Rough figures, taken from calculations and perturbed at random

Y2O3, diffusing Al interstitials [+3], bixbyite; approximate HSE06; long-range migration barrier (in all three dimensions) 2.02 eV
WS2, +1 state of K(i), bulk 2H; approximate r2SCAN (remark: r2SCAN's barrier changed by -0.36 eV from the smaller supercell to the larger, so it may not be converged in the cell's size); migration barrier (within the (0 0 1) plane) 1.82 eV
HfO2 in P21/c, interstitial C, q = -2, monoclinic; approximate r2SCAN; energy barrier for diffusion (excluding formation) (within the (1 0 0) plane) 2.3 eV
CaF2 in Fm-3m, migration of interstitial As, fluorite-type, charge +3; approximate HSE06 (remark: 3 of the search's elastic bands or relaxations gave no result, which could hide a lower path; r2SCAN's barrier changed by -0.37 eV from the smaller supercell to the larger, so it may not be converged in the cell's size; The lowest form's or the saddle's largest moves, in the smaller cell and then in HSE06, add up to over 0.8 Å, so HSE06's value is less sure); migration enthalpy (in all three dimensions) 1.88 eV
GaSb in F-43m, P migration by the interstitial mechanism, zinc-blende, charge +1; approximate HSE06; activation energy for migration (in all three dimensions) 0.56 eV
ZnO in P63mc, diffusing F interstitials, q = -1, wurtzite; approximate HSE06; migration barrier (within the (0 0 1) plane) 1.01 eV
BN, H interstitial, q = -1, zinc-blende; approximate r2SCAN; long-range migration barrier (in all three dimensions) 1.8 eV
Si in Fd-3m, Co migration by the interstitial mechanism, diamond-cubic, charge +1, unpaired electrons: 2; approximate r2SCAN; hopping barrier for long-range diffusion (in all three dimensions) 0.14 eV
Ti in P63/mmc, Co_Ti–V_Ti pair, hcp; approximate r2SCAN (remark: The search reached its limit of time before it had tried every likely hop, so a lower path is likelier than usual); migration barrier (in all three dimensions) 1.22 eV
InGaAs2 in P-4m2, Ru migration by the interstitial mechanism, ordered zinc-blende, charge +2; approximate r2SCAN (remark: At the highest saddle the closed shell isn't the lowest electronic state; If the spin changes on the way, to 2 unpaired electrons, the barrier in r2SCAN could be as low as 0.74 eV; If the spin changes on the way, to 2 unpaired electrons, the barrier in HSE06 could be as low as 0.81 eV); migration barrier (within the (0 0 1) plane) 0.97 eV
ZnS in F-43m, Ca_i carrying total charge +2, zinc-blende; approximate HSE06; diffusion barrier (in all three dimensions) 0.57 eV
La2O3 in P-3m1, interstitial manganese diffusion, hexagonal, charge +3, unpaired electrons: 4; approximate HSE06 (remark: The lowest form's or the saddle's largest moves, in the smaller cell and then in HSE06, add up to over 0.8 Å, so HSE06's value is less sure); rate-limiting migration barrier (within the (0 0 1) plane) 1.01 eV
In2O3, As in interstitial configuration, q = +5, bixbyite; approximate HSE06 (remark: r2SCAN's barrier changed by -0.31 eV from the smaller supercell to the larger, so it may not be converged in the cell's size; In r2SCAN a form with the displaced host atom further from the guest, or the host further rearranged, lies up to 0.2 eV below the lowest compact form); diffusion barrier (in all three dimensions) 0.97 eV
3C-SiC, Sb_Si-V_Si pair [+1], unpaired electrons: 2; approximate r2SCAN; migration energy (in all three dimensions) 5.63 eV
W in Im-3m, Ge_W-V_W pair, bcc; approximate r2SCAN; long-range migration barrier (in all three dimensions) 1.99 eV
Ta in Im-3m, Mg_Ta–V_Ta pair, bcc; approximate r2SCAN; diffusion barrier (in all three dimensions) 0.55 eV
rhombohedral LaAlO3, -2 state of interstitial S atoms; approximate HSE06; energy barrier for diffusion (excluding formation) (in all three dimensions) 2.01 eV
β-Si3N4, -1 state of H on interstitial sites; approximate r2SCAN; long-range migration barrier (along [0 0 1]) 0.68 eV
C, interstitial Ge with charge +2, diamond-cubic; approximate r2SCAN; activation energy for migration (in all three dimensions) 5.81 eV
ZnSe, B interstitial carrying total charge +3, zinc-blende; approximate HSE06; diffusion barrier (in all three dimensions) 0.92 eV
Y3Al5O12 in Ia-3d, interstitial Ru diffusion, garnet, charge +4, unpaired electrons: 2; approximate r2SCAN (remark: In r2SCAN a form with the displaced host atom further from the guest, or the host further rearranged, lies up to 0.2 eV below the lowest compact form); long-range migration barrier (in all three dimensions) 1.67 eV
NiSi, vacancy-assisted Co on Ni sites (with V_Ni), orthorhombic; approximate r2SCAN; hopping barrier for long-range diffusion (along [0 1 0]) 2.7 eV
Ni, vacancy-assisted Ag on Ni sites (with V_Ni), fcc; approximate r2SCAN; migration barrier (in all three dimensions) 1.35 eV
GaAs in F-43m, Mn interstitial in charge state +2, zinc-blende, unpaired electrons: 5; approximate r2SCAN; energy barrier for diffusion (excluding formation) (in all three dimensions) 0.28 eV
GaP in F-43m, nickel migration by the interstitial mechanism, zinc-blende, charge 0; approximate r2SCAN; migration barrier (in all three dimensions) 0.96 eV
ZrSiO4 in I41/amd, interstitial Na atom in charge state +1, zircon-type; approximate r2SCAN; long-range migration barrier (along [0 0 1]) 0.18 eV
LiTaO3, Ni on interstitial sites with charge 0, rhombohedral; approximate r2SCAN; hopping barrier for long-range diffusion (within the (0 0 1) plane) 0.89 eV
HfZrO4 in Pc, interstitial In diffusion, ordered ferroelectric, charge +3; approximate HSE06 (remark: r2SCAN's barrier changed by +0.40 eV from the smaller supercell to the larger, so it may not be converged in the cell's size); rate-limiting migration barrier (along [1 0 0]) 2.33 eV
hcp Co, substitutional Pt on the Co sublattice diffusing with a Co vacancy; approximate r2SCAN; migration barrier (in all three dimensions) 1.1 eV
SrTiO3 in I4/mcm, H migration by the interstitial mechanism, tetragonal, charge +1; approximate r2SCAN; migration enthalpy (in all three dimensions) 0.36 eV
GaN, F_N–V_N pair carrying total charge +3, wurtzite; approximate r2SCAN (remark: The guest and the vacancy have formal charges of one sign, so they may repel, and be kept together only by the definition); rate-limiting migration barrier (within the (0 0 1) plane) 3.47 eV
bulk 2H-MoS2, Zn on interstitial sites in the +2 charge state; approximate r2SCAN; migration enthalpy (within the (0 0 1) plane) 0.25 eV